Surrogate-model predictions for possibly hypothetical materials.

| compound | symmetry | functional | remark | result |
|---|---|---|---|---|
| amorphous Fe–B (89 at.% Fe and 11 at.% B) | - | ML-r²SCAN | a learned potential made the glass | density 7.49 g/cm³ |
| amorphous Ta0.8Hf0.2O2.06N0.23 on GaN | - | ML-r2SCAN with hybrid band edges | a learned potential made the glass; this method failed a lab check | electron barrier 1.11 eV |
| amorphous Ta50Al27Hf23 oxide | - | ML-r2SCAN+rVV10 | a learned potential made the glass | formation energy -3.22 eV/atom |
| amorphous Si0.8Ti0.2O2 on InSb | - | ML-r2SCAN with hybrid band edges | a learned potential made the glass; this method failed a lab check | electron barrier 3.42 eV |
| crystalline PtTa on top of amorphous HfO2, with 2 interfacial O atoms per nm² | - | ML-r²SCAN | a learned potential made the glass | unrelaxed work of separation 3.65 J/m² |
| CsK5BaSi8O20 | Pc | ML-HSE | - | estimated band gap 6.05 eV |
| Sr2PdAs3 | P21/c | ML-r²SCAN | - | formation energy -0.99 eV/atom |
| body-centered cubic Mo (100) with a trigonal La2O3 (0001) overlayer | - | ML-r2SCAN+rVV10 | this method failed a lab check | work of separation 2.07 J/m² |
| tetragonal Ba3In2O6 (001) with a H-phase Ti2AlN (0001) overlayer | - | ML-r2SCAN+rVV10 with HSE06 band edges | this method failed a lab check | electron barrier -0.36 eV |
| AlGaN2 (000-1) covered by TiCu | - | ML-r²SCAN | - | interface energy -0.62 J/m² |
| Ca6Pd5Pt | Cmmm | ML-r²SCAN | - | plasma frequency 3.72 eV |
| InSb2Te4Cl | C2/m | ML-r2SCAN+rVV10 | without LO-TO splitting | highest zone-center phonon frequency 200 cm-1 |
| Na6LaCo3Au2O12 | Amm2 | ML-PBEsol+U | without LO-TO splitting | highest zone-center phonon frequency 670 cm-1 |
| Mn3CuSi3GeRu6O21 | R3 | ML-r2SCAN, with HSE06's ε∞ | - | static dielectric constant 14.6 |
| orthorhombic Y3TaO7 (110) with a tetragonal Ti4O5 (001) overlayer | - | ML-r2SCAN+rVV10 with HSE06 band edges | this method failed a lab check | electron barrier 0.72 eV |
| La2Mg4Te3Se3 | P212121 | ML-HSE | - | formation energy -1.45 eV/atom |